Output of a DFT surrogate for materials that may not exist (not first-principles results):

ML-r²SCAN shifted to the HSE06 gap gives Zr₂CoAuAs₂ (zirconium cobalt gold arsenide) in Pm an estimated absorption onset energy minus bandgap of 0.396 eV. ML-r²SCAN+rVV10 shifted to the HSE06 gap gives Br₁₁Cl₁₀K₁₅Sr₃ in R3̄ an estimated absorption onset energy minus bandgap of 0.046 eV. ML-r²SCAN shifted to the HSE06 gap predicts that ordered K₀.₇₅Li₀.₂₅Sb in Pnma has an estimated absorption onset energy minus bandgap of 0.125 eV. ML-r²SCAN shifted to the HSE06 gap gives BaDy3Se3Br3O10 in C2/c (remark: 4f levels left out) an estimated absorption onset energy minus bandgap of 0.114 eV. ML-r²SCAN+rVV10 shifted to the HSE06 gap predicts that Te9H12C2Se9O2 in P-1 has an estimated absorption onset energy minus bandgap of 0.160 eV. ML-r²SCAN+U shifted to the HSE06 gap gives Ca₃Fe₂O₁₂S₂ in P1 an estimated absorption onset energy minus bandgap of 0.087 eV. ML-r²SCAN shifted to the HSE06 gap+SOC predicts that TcIrSi₃ (technetium iridium silicide) in Pbcn has an estimated absorption onset energy minus bandgap of 0.265 eV. ML-r²SCAN+rVV10 shifted to the HSE06 gap predicts that Ba4Sc3ICl19 in C2/m has an estimated absorption onset energy minus bandgap of 0.120 eV.